Values estimated by a neural network for real and hypothetical materials

Calculations on In<sub>x</sub>Ga<sub>1−x</sub>P (x = 0.75)/In<sub>0.1875</sub>Al<sub>0.8125</sub>As<sub>0.4375</sub>Sb<sub>0.5625</sub>, coherently strained to (001)-oriented InP with ML-HSE06+SOC (remark: this method failed a lab check) yield an electron barrier from the first layer into the second of 0.6 eV.

Calculations on Ac<sub>2</sub>MgTiO<sub>6</sub> (R-3) with ML-DFT-HSE06 yield a predicted band gap of 4.9 eV.

Calculations on TiTa2Fe3 (P4/mmm) with ML-DFT-r2SCAN yield a shear modulus of 85 GPa.

Calculations on the (K_Ta + Ta_K) defect complex in KTaN<sub>2</sub> (P4/nmm) (charge: 0) with ML-DFT-r2SCAN yield an energy to exchange two nearby atoms of 5.2 eV.

Calculations on an amorphous SiO<sub>2</sub>/HfO<sub>2</sub> stack with an oxide layer whose cations are 75% samarium and 25% actinium with ML-DFT-r2SCAN (remark: a learned potential made the glass; this method failed a lab check; the HfO2 is largely crystalline) yield a threshold shift of -0.53 V.

With ML-r2SCAN+rVV10, we obtain for a neutral S-site vacancy in MgZn<sub>2</sub>Cd<sub>2</sub>S<sub>5</sub> (I-4m2) (S-rich chemical potentials) a defect formation energy of 3.1 eV.

Calculations on monoclinic Li2YMn2Hf2N6H (Cm, no. 8) with ML-DFT-r2SCAN yield a predicted band gap of 1.1 eV.

With ML-r2SCAN+rVV10, we obtain for tetragonal BaTiO<sub>3</sub>(100) on top of rhombohedral BaSiF<sub>6</sub>(11-20) (remark: this method failed a lab check) a work of separation of 0.7 J/m².

With ML-r2SCAN with HSE06 band edges, we obtain for La2Ni3 on Si(111), with segregated Ge (remark: this method failed a lab check) an electron barrier of 0.4 eV.

With ML-DFT-r2SCAN, we obtain for a (101) slab of TiCuAsPd<sub>3</sub>Pt<sub>5</sub> (P222) a work function of 5.0 eV.

Calculations on ZnAg<sub>3</sub> (I4/mmm) with ML-DFT-r2SCAN yield a resistivity at 300 K of 3.7 μΩ cm.

With ML-DFT-r2SCAN, we obtain for BaCa<sub>2</sub>O<sub>3</sub> (P6<sub>3</sub>/mmc) a hole mass of 1.6 m_e.

With ML-DFT-HSE06, we obtain for InPaO<sub>4</sub> (I4<sub>1</sub>/a) a predicted band gap of 4.5 eV.

With ML-DFT-r2SCAN, we obtain for the (001) surface of Y6CSe2 (P21/c) a work function of 3.1 eV.

Calculations on Ra migration by the vacancy mechanism in RaY2ZrTaO8 (Fm-3m) (charge: 2, path: the easiest) with ML-HSE06 on a learned potential's paths yield a migration barrier of 2.5 eV.

Calculations on In<sub>x</sub>Ga<sub>1−x</sub>As (x = 0.6875)/In<sub>0.1875</sub>Ga<sub>0.8125</sub>As<sub>0.0625</sub>P<sub>0.125</sub>Sb<sub>0.8125</sub>, coherently strained to (001)-oriented GaSb with ML-HSE06+SOC (remark: this method failed a lab check) yield an electron barrier from the first layer into the second of 0.6 eV.

Calculations on the (Cu_Mn + Mn_Cu) defect complex in Nd<sub>2</sub>CuMnS<sub>5</sub> (Cmc2<sub>1</sub>) (charge: 0) with ML-DFT-r2SCAN yield an energy to exchange two nearby atoms of 0.4 eV.

Calculations on Mn4YN5 (P6/mmm) with ML-DFT-r2SCAN yield a resistivity at 300 K of 77 μΩ cm.

Calculations on amorphous C22Ge19Te59 with ML-r2SCAN+rVV10 (remark: a learned potential made the glass) yield a Young's modulus of 25 GPa.

Calculations on amorphous Zr65Al35 oxynitride with 11% N with ML-r2SCAN+rVV10 (remark: a learned potential made the glass) yield a density of 4.8 g/cm³.

With ML-r2SCAN and r2SCAN+rVV10, we obtain for RbK2NpS4 (P2/m) an electronic permittivity of 4.7.

Calculations on amorphous Zr82Hf14La4 oxide with ML-r2SCAN+rVV10 (remark: a learned potential made the glass) yield a Young's modulus of 138 GPa.

Calculations on Al2TaO5 (P1) with ML-DFT-r2SCAN yield a bulk modulus of 216 GPa.

With ML-DFT-HSE06, we obtain for a (100) slab of ScGe<sub>3</sub>N<sub>5</sub> (C2/c) (from the bulk band edges) an ionization potential of 6.4 eV.

Calculations on Ge/Al<sub>x</sub>Ga<sub>1−x</sub>P (x = 0.0625), coherently strained to (110)-oriented Zn<sub>0.8125</sub>Cd<sub>0.1875</sub>S with ML-HSE06+SOC (remark: this method failed a lab check) yield a hole barrier from the first layer into the second of 1.3 eV.

Calculations on Li<sub>4</sub>InNbO<sub>6</sub> (C2) with ML-DFT-r2SCAN yield an energy of formation of -2.4 eV per atom.

With an ML model of a dielectric-dependent hybrid+SOC, we obtain for LaAl<sub>x</sub>Y<sub>1−x</sub>O<sub>3</sub> (x = 0.75)/PbTiO<sub>3</sub>, coherently strained to (001)-oriented SrTiO<sub>3</sub> (remark: this method failed a lab check) a hole barrier from the first layer into the second of -1.2 eV.

With ML-r2SCAN with HSE06 band edges, we obtain for Zn on Ge's site in ZnGeN2 (Pna21) (in the growth that favours it most) (remark: further charges may be stable) a formation energy with Fermi level in mid gap of 3.4 eV.

Calculations on GaAs<sub>1−x</sub>Sb<sub>x</sub> (x = 0.125)/GaAs<sub>1−x</sub>P<sub>x</sub> (x = 0.0625), coherently strained to (001)-oriented GaAs with ML-HSE06+SOC (remark: this method failed a lab check) yield an electron barrier from the first layer into the second of 0.1 eV.

Calculations on LaInWO6 (Fmm2) with ML-DFT-r2SCAN yield a mean electron mass of 1.3 electron masses.

With ML-DFT-HSE06, we obtain for Cs<sub>7</sub>Pu<sub>8</sub>Sc<sub>7</sub>I<sub>4</sub>Br<sub>42</sub> (P2<sub>1</sub>/c) a predicted band gap of 1.4 eV.

With ML-r2SCAN with HSE06's shift, we obtain for amorphous lanthanum oxynitride (N/(N+O) = 0.14) (remark: a learned potential made the glass; this method failed a lab check) a predicted Tauc gap of 3.1 eV.